Surrogate-model predictions

Q: What does surrogate HSE06 give for the Li_Zr substitutional defect in the first coordination shell of C substituting for O in ZrSiO4 (I41/amd) (remark: shallow levels aren't counted)?
A: The transition level above valence band (+5/+3) is 1.32 eV.

Q: What does ML-predicted HSE06 give for a complex of iodine in place of one silicon atom and tellurium replacing a silicon atom in 4H-SiC (remark: shallow levels aren't counted)?
A: The +1/0 level relative to the VBM is 2.26 eV.

Task: estimate the estimated HSE06 result for the 1NN complex of one Ba atom in place of a host In atom with a single La atom replacing Ga in InGaZnO4 (P2/m) (an ordered alloy) (remark: shallow levels aren't counted).
Answer: 0/-1 charge-state transition energy above the VBM 0.82 eV

Q: What does ML-estimated HSE06 give for the Be_Al-F_i pair in α-Al2O3 (remark: shallow levels aren't counted)?
A: The thermodynamic +1/0 level above the valence band is 0.77 eV.

Q: What does ML-HSE06 give for a complex of Mg at a site normally held by Hf and the B-on-Hf substitution at nearest-neighbour separation in baddeleyite-type HfO2 (remark: shallow levels aren't counted)?
A: The (-3/-4) level measured from the valence band maximum is 5.64 eV.

Task: estimate the surrogate HSE06 result for a nearest-neighbor pair of hafnium on the gallium site and arsenic substituting for gallium in ZB GaAs (remark: shallow levels aren't counted).
Answer: transition level above valence band (+2/+1) 0.43 eV

Q: What does surrogate HSE06 give for Mo on Ga's site next to Zr on Ga's site in β-Ga2O3 (remark: shallow levels aren't counted)?
A: The transition level above valence band (+3/+2) is 1.7 eV.

Q: What does ML-estimated HSE06 give for the Ag_In-O_i complex in bixbyite In2O3 (Ia-3) (remark: shallow levels aren't counted)?
A: The ε(-1/-2) referenced to the valence band edge is 2.11 eV.

Q: What does surrogate HSE06 give for a complex of a single N atom replacing O and substitutional La on the Zn site at nearest-neighbour separation in wurtzite ZnO (remark: shallow levels aren't counted)?
A: The +4/+3 charge-state transition energy above the VBM is 0.01 eV.

Q: What does ML-estimated HSE06 give for a pair made of an interstitial vanadium atom and a monovacancy in Si (silicon) (remark: shallow levels aren't counted)?
A: The acceptor level (-/0) above Ev is 0.76 eV.

Task: estimate the estimated HSE06 result for the W_Hf-V_O complex in Hf0.5Zr0.5O2 in hafnia's polar orthorhombic form, with Hf and Zr in alternate (001) planes (remark: shallow levels aren't counted).
Answer: +1/0 thermodynamic level (from VBM) 3.78 eV

Q: What does estimated HSE06 give for O on N's site next to interstitial Li in wurtzite GaN (remark: shallow levels aren't counted)?
A: The thermodynamic charge transition level (+2/0) from the valence band is 3.09 eV.

Task: estimate the estimated HSE06 result for a Ti_Ge substitution paired with zinc in place of one germanium atom in germanium (remark: shallow levels aren't counted).
Answer: ε(-1/-2) referenced to the valence band edge 0.21 eV